Surrogate-model predictions

Crystal	Functional	Remark	Work of separation [J m-2]
P-6m2 NbN(10-10) on P63/mmc Ti3Al(0001)	surrogate r2SCAN+rVV10	-	4.1
hexagonal Pt2B (0001) on a hexagonal ZrTe (10-10) substrate	surrogate r2SCAN+rVV10	-	1.5
Pm-3m ScPd3(110) on Pnma Ca3SiO(100)	surrogate r2SCAN+rVV10	this method failed a lab check: work of separation	2.3
hexagonal AuSn (0001) on a tetragonal TiAl3 (101) substrate	surrogate r2SCAN+rVV10	-	3
Fm-3m LaS(100) on I4/m Hf5Te4(110)	surrogate r2SCAN+rVV10	-	0.9
Pm-3m Fe4N(110) on Ibam Ti6Ge5(010)	surrogate r2SCAN+rVV10	-	3.9
P63/mmc Cr2AlC(10-10) on P63/mmc Ti(10-10)	surrogate r2SCAN+rVV10	-	3.7
orthorhombic Cr3C (001) on a tetragonal MoSi2 (001) substrate	surrogate r2SCAN+rVV10	-	4.8
orthorhombic SrZnO2 (100) on a hexagonal K3As (0001) substrate	surrogate r2SCAN+rVV10	-	1.1
P4/mmm CoPt(101) on P6/mmm VB2(10-12)	surrogate r2SCAN+rVV10	-	4
P4/mmm MnPt(101) on Fm-3m Pd(111)	surrogate r2SCAN+rVV10	-	4.2
tetragonal TiAl (001) on an orthorhombic Ca2SnO4 (010) substrate	surrogate r2SCAN+rVV10	this method failed a lab check: work of separation	4.5
cubic InSb (100) on a cubic CdO (100) substrate	surrogate r2SCAN+rVV10	-	0.8
I4/mcm Hf2Si(101) on I4/mmm TiH2(101)	surrogate r2SCAN+rVV10	-	2.4
Pnnm FeP2(101) on C2/m Gd3BiO3(100)	surrogate r2SCAN+rVV10	-	2
orthorhombic Fe3Al2Si4 (021) on an orthorhombic Rb2PtS2 (013) substrate	surrogate r2SCAN+rVV10	this method failed a lab check: work of separation	1.5